README: all listed values are machine-learned estimates of what the stated method would give and should not be cited as calculations or measurements. Some random noise has been added.

This section concerns the Se4V cluster in diamond-cubic Ge (Fd-3m) after capturing the W_i defect, whose incremental binding energy (separate cluster and interstitial minus the combined complex, all neutral) in surrogate HSE06 is 1.7 eV.
Going by surrogate HSE06, the binding energy (positive if they attract) (between neutral defects) for O on Ge's site next to interstitial Pd in zinc-blende SiGe (F-43m, an ordered alloy) should be 1.7 eV.
Turning to the F interstitial bound to the dopant-decorated vacancy Sb4V in diamond-cubic Ge (Fd-3m), the surrogate HSE06 trapping energy (energy released when the neutral cluster binds one more neutral interstitial) amounts to 1.2 eV.
If you need the sequential binding energy (energy with which the preformed neutral cluster holds one further neutral interstitial) for an extra Cl atom between lattice sites trapped by a vacancy decorated with three Se on adjacent substitutional sites in diamond-cubic Ge (Fd-3m, cubic), surrogate HSE06 gives about 3.0 eV.
System: a vacant site bordered by three Sn in substitutional positions in Ge with interstitial Mn attached; functional: surrogate HSE06; interstitial detachment energy (cost of moving the added interstitial far from the cluster, all species neutral): 2.1 eV.
[surrogate HSE06] The capture energy (drop in energy on adding one neutral interstitial to the neutral cluster) for a vacant site bordered by four As in substitutional positions in elemental silicon (Si) after capturing one Pd atom in an interstitial position is 2.0 eV.
Surrogate HSE06 predicts the incremental binding energy (separate cluster and interstitial minus the combined complex, all neutral) for a cluster of three Sb substituted next to a vacancy in Ge with an extra Cu atom between lattice sites attached to be 2.9 eV.
With exchange and correlation described by surrogate HSE06, the interstitial trapping energy for the defect in diamond-cubic Ge (Fd-3m) made by adding one F atom in an interstitial position to a vacancy with one Se on neighbouring lattice sites (remark: all defects neutral) is 1.7 eV.
Evaluating the trap binding energy (last interstitial only, all species neutral, positive if trapped) for a cluster of three Be substituted next to a vacancy in Ge after capturing an interstitial Ta atom with surrogate HSE06 gives 2.7 eV.
What does surrogate HSE06 give for the incremental interstitial binding energy of the complex formed when an interstitial Zn atom joins the vacancy-centred InV cluster in diamond-cubic germanium (remark: all defects neutral)? 3.65 eV.
For a system consisting of the Mn_i defect held at a vacant site bordered by two Be in substitutional positions in Ge, the surrogate HSE06 capture energy (drop in energy on adding one neutral interstitial to the neutral cluster) is about 1.9 eV.
If you need the E_b (neutral defects, energy released on pairing) for a cobalt interstitial defect next to a substitutional sodium impurity (Co_i–Na_Si) in diamond cubic silicon (Fd-3m), surrogate HSE06 gives 2.7 eV.
The short answer is that the surrogate HSE06 attachment energy (one extra neutral interstitial joining a neutral cluster, positive if bound) for interstitial Ru added to a vacancy with three B on neighbouring lattice sites in diamond cubic Si (Fd-3m) is 3.9 eV.
Checked the surrogate HSE06 Eb (energy released on pairing) for neutral defects for the complex formed by a substitutional vanadium impurity at the silicon site and a substitutional cobalt impurity at the silicon site in zinc-blende Si0.5Ge0.5 (ordered arrangement of the alloy atoms) and got 1.0 eV.
Question: For the defect in Ge (germanium) made by adding the H_i defect to a vacancy with one C on neighbouring lattice sites, what is the interstitial binding energy (relative to the existing neutral cluster and a distant neutral interstitial, positive if bound) in surrogate HSE06? Answer: 3.54 eV.
Note on the (S_Ge + Hf_Ge) complex in zinc-blende SiGe (long-range-ordered alloy): binding energy (positive if they attract) (between neutral defects) with surrogate HSE06 is 0.5 eV.
The total association energy (energy released when the vacancy and all dopants come together, all species neutral) obtained with surrogate HSE06 for a monovacancy with one Te and two Sn substituted in its first shell in Si-I is 4.4 eV.
Here the association energy (neutral pair from neutral constituents, positive means attraction) for a substitutional Ag impurity next to a substitutional Cd impurity (AgGe–CdGe) in α-Ge is given by surrogate HSE06 as 0.7 eV.
